ML estimates for materials that may not exist (not simulated directly)

Calculations on Ag2Na3F6 (R-3c) with ML-DFT (r2SCAN) yield an estimated E_gap with SO coupling of 0.0 eV.

With ML-hybrid DFT (HSE06), we obtain for C16H30N4O2As2 (P-1) an estimated E_gap with SO coupling of 4.3 eV.

Calculations on La2PdPtZn (P21/m) with ML-DFT (r2SCAN) yield an estimated E_gap with SO coupling of 0.0 eV.

Calculations on CoIn(YO3)2 (R-3) with ML-hybrid DFT (HSE06) yield an estimated E_gap with SO coupling of 4.0 eV.

Calculations on Sr2PdF6 (Cmce) with ML-hybrid DFT (HSE06) yield an estimated E_gap with SO coupling of 4.0 eV.

Calculations on CsSrGaF6 (P312) with ML-DFT (r2SCAN) yield an estimated E_gap with SO coupling of 6.8 eV.

Calculations on Sb2SSe2 (Imm2) with ML-hybrid DFT (HSE06) yield an estimated E_gap with SO coupling of 0.5 eV.

Calculations on Y4SbP2 (Cmcm) with ML-r2SCAN+rVV10 yield an estimated E_gap with SO coupling of 0.0 eV.

Calculations on Y3RhZn3Sn2 (P-62m) with ML-DFT (r2SCAN) yield an estimated E_gap with SO coupling of 0.0 eV.

Calculations on Ra2FeSbSe5 (Imma) with ML-r2SCAN+rVV10 yield an estimated E_gap with SO coupling of 0.7 eV.

With ML-r2SCAN+rVV10, we obtain for SrZrSb2 (R-3m) an estimated E_gap with SO coupling of 0.0 eV.

With ML-DFT (r2SCAN), we obtain for La2Rh4SbSn3 (P-4m2) an estimated E_gap with SO coupling of 0.0 eV.

With ML-DFT (r2SCAN), we obtain for Ca2EuCu10Sn5 (R3m) an estimated E_gap with SO coupling of 0.0 eV.

With ML-r2SCAN+rVV10, we obtain for Ba2SiTe5 (Cm) an estimated E_gap with SO coupling of 0.3 eV.

With ML-DFT (r2SCAN), we obtain for La2MgAu2Ge3 (Cm) an estimated E_gap with SO coupling of 0.0 eV.

With ML-hybrid DFT (HSE06), we obtain for FrLaSe2 (R-3m) an estimated E_gap with SO coupling of 2.8 eV.